We note that B₂.₄Bi₉.₆GeO₂₀ has an ML-estimated zero-frequency dielectric constant of 41.4.
We note that MgCd₂As₂ has an ML-estimated bandgap of 0.69 electron volts.
We note that PbErCuS3 has an ML-estimated bandgap of 1.8 electron volts.
We note that ErCa₄Bi₃O₁₀ has an ML-estimated zero-frequency dielectric constant of 22.3.